* (110) Fe5Pd4 surface [I4/mmm]: an ML model of the study of adsorption in HSE06 (starting from r2SCAN's structures) adsorption energy of OH by HSE06 -0.55 eV
* Ta3Nb2O6 [R-3]: ML-DFT-r2SCAN shear modulus 103 GPa
* amorphous Ir55Al32Sr13 oxide: ML-r2SCAN with HSE06's shift (remark: a learned potential made the glass; this method failed a lab check) estimated Tauc gap 3.88 eV
* Ti4V7Fe4 [Pmm2]: ML-DFT-PBEsol bulk modulus 201 GPa
* LaPt4In [F-43m]: ML-DFT-r2SCAN bulk modulus 163 GPa
* Cu, Y at infinite dilution: ML-DFT-r2SCAN heat of solution from its element 1.07 eV
* CoF5 [Pnma]: ML-r2SCAN+U+rVV10 mean electron mass 8.2 electron masses
* non-crystalline Al2O3-La2O3-Ta2O5 (molar ratio 57:32:11): ML-r2SCAN with HSE06's shift (remark: a learned potential made the glass; this method failed a lab check) estimated Tauc gap 5.52 eV
* MgHf2In5 [Pbam], v_Mg^0, Mg-rich growth conditions: ML-DFT-r2SCAN defect formation energy 0.39 eV
* δ-TaNi3 (010)/β-Mn-type Mo3Al2C (100) interface: ML-r2SCAN+rVV10 (remark: this method failed a lab check) work of separation 5.07 J/m²
* VCrFe2MoN [P4/nmm]: ML-DFT-r2SCAN plasma frequency 3.00 eV
* LiZrPaAlF13 [C2221], absolute temperature 300 K: ML-DFT-r2SCAN isotopically pure lattice thermal conductivity 1.16 W/(m K)
* La2InSn2 [Pbam]: ML-DFT-r2SCAN energy of formation -0.81 eV per atom
* Ti6AuPd5 [Immm]: ML-DFT-r2SCAN shear modulus 62 GPa
* (102) Ca2Th4Sc3Si3C3 surface [Cmcm]: an ML model of the study of adsorption in HSE06 (starting from r2SCAN's structures) adsorption energy of O by HSE06 -3.14 eV
* CaAg3Ga4O12 [Im-3]: ML-r2SCAN+U energy of formation -1.47 eV per atom
* Cs3Al2SiAsTe5 [P-1]: ML-r2SCAN+rVV10 shear modulus 6.4 GPa
* Hf2WVC3 [Cm]: ML-DFT-r2SCAN estimated band gap 0.00 eV
* P-31m CaSb2O6(10-11) on F-43m SiC(110): ML-r2SCAN+rVV10 (remark: this method failed a lab check) work of separation 2.47 J/m²
* GeSi2P4 [C2], Si_P: ML-r2SCAN with HSE06 band edges (remark: further charges may be stable) transition level above valence band (0/-1) 0.50 eV
* amorphous Ba38Nb28Ge24B10 oxide: ML-DFT-r2SCAN (remark: a learned potential made the glass) static dielectric constant 12.7
* (102) SiOs2O6 surface [P42/mnm]: ML-DFT-r2SCAN surface energy 1.73 J/m²
* I4/mcm Hf2Ge(211) on P63/mmc MoS2(0001): ML-r2SCAN+rVV10 (remark: this method failed a lab check) work of separation 1.11 J/m²
* Yb3Ge5 contact on GaN (10-10): ML-DFT-r2SCAN interface energy 1.17 J/m²